# Surrogate-model predictions for possibly hypothetical materials (not first-principles results)

ML-r2SCAN predicts that Na10Ba4Si4O17 (P-43m) has a bandgap pressure coefficient αP of 68 meV/GPa.

ML-r2SCAN gives Ni2Ca6Ba3F3 (P4/mmm, No. 123) a vt of 2.15 km s⁻¹.

ML-r2SCAN+rVV10 predicts that Ba2La6Ni2Ge2Rh (Amm2, No. 38) has a spin polarization ratio at the Fermi level of 3 %.

ML-r2SCAN gives the (001) Gd2RaO4 surface (Pnma, No. 62) a predicted Eg,surf of 2.93 eV.

ML-r2SCAN, against HSE06's band edges gives P on S's site in AgCd2InS4 (Pmn21) a depth of the defect's deepest level from the nearer band edge of 0.77 eV.

ML-r2SCAN predicts that Rh2NiSr3Se9 (P-3m1, No. 164) has a magnetic ordering temperature in the mean-field approximation of 212 K.

ML-r2SCAN with HSE06 band edges predicts that a Co_{Ga} center in Co3GaO6 (P-1, No. 2) (at the chemical potential limit most favorable to the defect) (remark: further charges may be stable) has a formation energy at the VBM for charge state 0 of 0.14 eV.

ML-r2SCAN+rVV10 and r2SCAN gives In3KTe8 (R-3c, No. 167) an intensity of the strongest infrared line of 653 km/mol.